Surrogate-model predictions

Sc2O3 (Ia-3), Br migration by the interstitial mechanism, bixbyite, charge +3; ML-estimated r²SCAN; migration barrier 1.86 eV
3C-SiC, diffusion of interstitial chromium, +3 charge state; surrogate r²SCAN; migration barrier 3.2 eV
HfZrO4 (Pc), Si migration by the interstitial mechanism, ordered ferroelectric, charge 0; ML-predicted r²SCAN; migration barrier 1.14 eV
tetragonal ZrO2, diffusion of zirconium-site zinc via zirconium vacancies, -6 charge state; estimated r²SCAN; migration barrier 2.6 eV
bixbyite Y2O3, diffusion of interstitial hafnium, +4 charge state; estimated HSE06; migration barrier 2.06 eV
bixbyite In2O3, diffusion of interstitial ruthenium, neutral; ML-predicted HSE06; migration barrier 1.44 eV
Si (Fd-3m), Cr migration by the interstitial mechanism, diamond-cubic, charge +1; surrogate r²SCAN; migration barrier 0.79 eV
zincblende BAs, diffusion of interstitial niobium, +4 charge state; ML-predicted HSE06; migration barrier 2.76 eV
orthorhombic YF3, diffusion of interstitial copper, +1 charge state; ML-predicted r²SCAN; migration barrier 1.09 eV
rhombohedral YOF, diffusion of interstitial sulfur, +2 charge state; ML-r²SCAN; migration barrier 1.43 eV
orthorhombic Si2N2O, diffusion of interstitial chromium, neutral; ML-HSE06; migration barrier 0.29 eV
TiN, diffusion of titanium-site bromine via titanium vacancies; ML-predicted r²SCAN; migration barrier 3.57 eV
wurtzite BeO, diffusion of interstitial palladium, neutral; surrogate HSE06; migration barrier 0.67 eV
tetragonal SrTiO3, diffusion of oxygen-site tellurium via oxygen vacancies, neutral; surrogate r²SCAN; migration barrier 2.32 eV
ZnSe, diffusion of interstitial platinum, +2 charge state; estimated HSE06; migration barrier 0.72 eV
Al2O3 (C2/m), Lu migration by the interstitial mechanism, θ-phase, charge +1; ML-r²SCAN; migration barrier 1.53 eV